Approximate values from a learned model for known or invented materials (not simulated directly).

We ran ML-r2SCAN+rVV10 on amorphous B75Na25 oxide (remark: a learned potential made the glass) and found that its mass density is 2.13 g/cc. When MgV₆Ge₆ [P6/mmm, hexagonal] is calculated with ML-r2SCAN, the plasma frequency ω_p is 2.46 eV. We ran ML-r2SCAN and r2SCAN+rVV10 on BaMn₃S₄ [Cmc2₁, orthorhombic] and found that its static ε_r is 11.4. When the Ga₀.₄₃₇₅In₀.₅₆₂₅As–Mg₀.₃₇₅Hg₀.₆₂₅S heterointerface grown on GaAs(001) is calculated with ML-HSE06+SOC (remark: this method failed a lab check), the valence band offset (In₀.₅₆₂₅Ga₀.₄₃₇₅As relative to Hg₀.₆₂₅Mg₀.₃₇₅S) is 1.21 eV. We ran ML-DD-r2SCANH with spin-orbit coupling on GdBiFe₂O₆ [Pm, monoclinic] and found that its estimated bandgap is 3.17 eV. We ran ML-r2SCAN on BaMnSiPbSe5 [P4mm] and found that its heat of formation is -1.08 eV/atom. When Ta₂VRu [Fm3̄m, cubic] is calculated with ML-r2SCAN, the B_0 is 236 GPa. We ran ML-r2SCAN+rVV10 on ZrSnO₃ [R3̄, rhombohedral] and found that its average lattice thermal conductivity κ_L at room temperature without isotope scattering (Boltzmann transport equation, r2SCAN) is 10.2 W/(m K).